Output of a DFT surrogate for possibly hypothetical materials

We ran ML-r2SCAN+rVV10 on a-Sb18Te46Se12S24 (remark: a learned potential made the glass) and found that its E is 19 GPa.